This document contains no calculations or measurements, only machine-learned estimates of what each named method would give. Some random noise has been added.

With ML-HSE06, the total complex binding energy (summed formation energies of the neutral constituents minus that of the neutral cluster) for the MgGe3V cluster in silicon is about 3.7 eV.
With ML-HSE06, the defect-pair binding energy for vanadium occupying one Hf site and a vacancy on the O sublattice in adjacent positions in the HfO2 (Pca21) lattice (remark: all defects neutral) is about 0.8 eV.
According to ML-HSE06, the pair dissociation energy (energy needed to split the neutral pair into isolated neutral defects) for the 1NN complex of a single Zn adatom with P substituting for Se in monolayer MoSe2 equals 2.0 eV.
This section concerns Te occupying one Si site in the interfacial region of Pt2Ge (Fe2P type)/Si(111) (remark: an idealized interface), whose bulk-to-interface transfer energy (dopant energy at the best interface site minus that in the semiconductor) in ML-r2SCAN is -1.9 eV.
